According to ML-r²SCAN+U, Ba3La2Co4HgO15 [P1] has a hydrostatic bulk modulus of 109 GPa.
According to ML-HSE06, a Nb atom occupying a Si lattice site (Nb_Si) in Be2Si2AsP3 [C2] (remark: further charges may be stable) has a (0/1-) charge transition level below the CBM of 0.27 eV.
At the ML-r²SCAN+rVV10 level, Mn4CoCu3MoS3O4 [R3m] shows a maximum spin moment within an atomic sphere of 3.86 μ_B.
According to ML-r²SCAN, Nb2ZnCuSi2 [P321] has a Curie–Weiss temperature of 53 K.